Properties predicted by machine learning for materials that may not exist

amorphous Ni57Zr25Hf13Si5 oxynitride with 7% N by ML-r2SCAN (remark: a learned potential made the glass) -> static dielectric constant 17
YSiO3F in P-1 by ML-r2SCAN -> electron effective mass 0.9 m_e